a-Hf86Se9Sb5 was studied in ML-r2SCAN+rVV10 (remark: a learned potential made the glass), where its Young's modulus equals 96 GPa.
Within ML-r²SCAN, Al1 Ba1 O4 Rh1 [Pnma] is found to have an electronic permittivity by r2SCAN of 4.91.
A neutral Te vacancy in Sr1 Te3 [P-42_1m] (Te-rich) was studied in ML-r²SCAN, where its formation energy equals 0.84 eV.
Within ML-G0W0 with spin-orbit coupling, Ge1 I2 Mg2 Sr1 [C2/m] is found to have an estimated band gap of 1.70 eV.
Within ML-r²SCAN, the largely disordered Ca3Ir/a-ZrO2 interface (remark: a learned potential made the glass; this method failed a lab check) is found to have an effective work function of 3.51 eV.
Co1 O6 Se1 Y1 [P-31c] (at 300 K) was studied in ML-r2SCAN+U, where its isotopically pure lattice thermal conductivity equals 15.7 W/(m K).
A neutral Cu vacancy in Cu2VTe3 [Cc] (Cu-rich) was studied in ML-r2SCAN+rVV10, where its formation energy equals 0.49 eV.
Ca6 Cl2 I1 N3 [P-3m1] (at 300 K) was studied in ML-r2SCAN+rVV10, where its isotopically pure lattice thermal conductivity equals 5.1 W/(m K).
La2Y4Bi3O3 [P-3m1] was studied in ML-r2SCAN+rVV10, where its shear modulus equals 42.7 GPa.
Within ML-r2SCAN with HSE06 band edges, a Mg atom occupying an Al lattice site in Al1 B6 O18 Sc1 Sr6 [R-3] (remark: further charges may be stable) is found to have a transition level above valence band (0/-1) of 1.40 eV.
The (10-11) surface of HfSn6Te8 [R-3] was studied in ML-r2SCAN+rVV10, where its ionization energy equals 4.87 eV.
Within ML-HSE06 on a learned potential's paths, Al_{i} diffusion in Al7 Ga1 P8 [F-43m] (ion charge: 3, path: the easiest) is found to have a migration barrier of 1.51 eV.